ML estimates for materials that may not exist (not calculations)

MnSe2S6 (space group C2) | ML-r2SCAN+rVV10 and HSE06 | low-frequency dielectric constant: 10.5
tetragonal Co₄PSiZn₂ (space group #123), (3 1 1) face | ML-RPBE | adsorption energy of atomic oxygen at the GGA-RPBE level: -0.06 eV
RbMgScS3 (space group Cmcm) | ML-r2SCAN+rVV10 | m_e*: 1.11 m_0
monoclinic Ca₂O₆SrTe (space group #12), (2 0 1̄) face, from the bulk band edges | ML-HSE06 | VBM depth below vacuum: 5.04 eV
orthorhombic ordered Cs₀.₅Rb₀.₅CuTe₂ (space group #40), neutral V(Cu), copper chemical potential at its upper limit | ML-r²SCAN | ΔE_f: 0.56 eV
YAlO3 (space group Pnma), O migration by the vacancy mechanism, charge: -2, path: the easiest | ML-r2SCAN on a learned potential's paths | diffusion energy barrier: 0.66 eV
CaHfO₃/CaZrO₃ interface on a (001) BaTiO₃ substrate | an ML model of a dielectric-dependent hybrid with spin–orbit coupling (remark: this method failed a lab check) | valence-band offset (CaHfO₃ minus CaZrO₃): 0.03 eV
orthorhombic CuSScSe₂Sn (space group #63) | ML-r2SCANh | E_f: -1.06 eV/atom
face-centered cubic Pd, dilute Nb solute | ML-r²SCAN | solution energy referenced to the solute's elemental chemical potential: -2.61 eV
tetragonal EuO₄Sb (space group #88) | ML-r²SCAN | predicted band-gap energy: 0.48 eV
orthorhombic CaIn₆ (space group #65) | ML-r²SCAN | intraband plasma frequency: 6.01 eV
Ca(001) on top of MoN(101̄1) | ML-r2SCAN+rVV10 (remark: this method failed a lab check) | interface separation energy: 2.32 J m-2
tetragonal CdZnTe₂(001) [zincblende (100)]/cubic MgO(100) stack | ML-r2SCAN+rVV10 with HSE06 band edges | valence-band offset (CdZnTe₂ minus MgO): 2.35 eV
YSiBO5 (space group P31), neutral Si vacancy, Si-rich | ML-r²SCAN | ΔE_f: 12.55 eV
amorphous 67.6La₂O₃–17.6B₂O₃–14.8MgO (mol%) | an ML model of a learned potential | density: 5.51 g/cm^3
trigonal BaMg₂Bi₂(0001) covered by hexagonal Mg(0001) | ML-r2SCAN+rVV10 with HSE06 band edges (remark: this method failed a lab check) | barrier height Φ_Bn: 0.42 eV
film of cubic Ca(111) on monoclinic SrNb₂O₆(011) | ML-r2SCAN+rVV10 (remark: this method failed a lab check) | work of separation per unit area: 2.07 J m-2
crystalline W₃HfN₄–a-ZrO₂ interface, with 2 O/nm² at the interface | ML-r²SCAN (remark: a learned potential made the glass) | W_sep (unrelaxed): 3.91 J m-2
a-Tb₀.₉Al₀.₁O₁.₅/4H-SiC heterojunction | ML-r2SCAN with hybrid band edges (remark: a learned potential made the glass; this method failed a lab check; 4f levels left out) | conduction-band offset (Tb₀.₉Al₀.₁O₁.₅ minus 4H-SiC): -0.03 eV
triclinic ordered KAg₃Te₁.₅Se₉.₅As₃ (space group #2), evaluated at temperature T = 300 K | ML-r²SCAN | isotopically pure lattice thermal conductivity: 0.290 W/mK
monoclinic Ca₂Ga₂O₈PbSr (space group #4), (0 0 1) face | ML-r²SCAN | VBM depth below vacuum: 5.36 eV
orthorhombic Cd₂F₆Sr (space group #60) | ML-r²SCAN | predicted band-gap energy: 4.51 eV
Fe3Si (space group Fm-3m) | ML-r²SCAN | intraband plasma frequency: 6.10 eV
orthorhombic LiMn₂Ni₂O₁₂P (space group #74), (1 2 1) face, from the bulk band edges | ML-r2SCAN+U | VBM depth below vacuum: 7.38 eV